Learned estimates of DFT results for materials that may not exist

Q: What does ML-r2SCAN give for Ca2MgGa7 (space group #115)?
A: The plasmonic quality factor −ε1/ε2 at 633 nm is 0.0.

Task: estimate the ML-r2SCAN result for Nb4Ga3 (space group #139).
Answer: elastic modulus c66 113 GPa

Q: What does ML-r2SCAN+rVV10 give for Sb10H10Cl4MnN2 (space group #15)?
A: The total magnetic moment per atom is 0.00 μB per atom.

Task: estimate the ML-r2SCAN+rVV10 shifted to the HSE06 gap result for Ag2SiS3 (space group #9).
Answer: ideal solar cell efficiency for a 0.5 μm thick absorber with direct absorption only 7 %